According to ML-r²SCAN, the (0001) surface of gadolinium(III) fluoride (P-3c1, No. 165) has an ionization energy of 9.11 eV.